# Output of a DFT surrogate for real and hypothetical materials

With ML-r2SCAN, we obtain for Ag5ZrLiF8 [Pnnm] a bulk over shear modulus of 4.42.
Calculations on Cs2PuO4 [I4/mmm] with ML-r2SCAN shifted to the HSE06 gap yield a birefringence at long wavelengths of 0.047.